Predictions of a model fitted to DFT for possibly hypothetical materials (not simulated directly).

[ML-DFT-r2SCAN] Ti4In23 (space group P63/mmc, #194): isochoric specific heat at 298 K = 0.230 J/(g K)
[ML-DFT-r2SCAN] Mg3GaAlSe6 (space group R3, #146): isochoric specific heat at 298 K = 0.393 J/(g K)
[ML-r²SCAN+rVV10] BaIn2Te4 (space group P4/nbm, #125): isochoric specific heat at 298 K = 0.194 J/(g K)
[ML-r²SCAN+rVV10] Np4GeTe8 (space group F-43m, #216): isochoric specific heat at 298 K = 0.159 J/(g K)
[ML-DFT-r2SCAN] CaKScF6 (space group P42nm, #102): isochoric specific heat at 298 K = 0.814 J/(g K)
[ML-DFT-r2SCAN] SeZn2Ge2 (space group I4/mmm, #139): isochoric specific heat at 298 K = 0.335 J/(g K)
[ML-r²SCAN+rVV10] TlYSe2 (space group P21): isochoric specific heat at 298 K = 0.215 J/(g K)
[ML-r²SCAN+rVV10] CaMn2Se2O6F6 (space group R-3, #148): isochoric specific heat at 298 K = 0.645 J/(g K)
[ML-r²SCAN+rVV10] Mg3SrS4 (space group Cmmm, #65): isochoric specific heat at 298 K = 0.633 J/(g K)
[ML-DFT-r2SCAN] SrAgFeF6 (space group P42nm, #102): isochoric specific heat at 298 K = 0.548 J/(g K)
[ML-r²SCAN+rVV10] YSb3S6 (space group P21/m, #11): isochoric specific heat at 298 K = 0.358 J/(g K)
[ML-DFT-r2SCAN] NaTbSe2 (space group R-3m, #166): isochoric specific heat at 298 K = 0.282 J/(g K)
[ML-DFT-r2SCAN] Er3Al5O12 (space group Ia-3d): isochoric specific heat at 298 K = 0.420 J/(g K)
[ML-r²SCAN+rVV10] Sr6AsP3 (space group R3): isochoric specific heat at 298 K = 0.341 J/(g K)
[ML-r²SCAN+U] Ca4Zn7GaO16 (space group P1, #1): isochoric specific heat at 298 K = 0.598 J/(g K)
[ML-DFT-r2SCAN] Y2Te3 (space group P21/m): isochoric specific heat at 298 K = 0.216 J/(g K)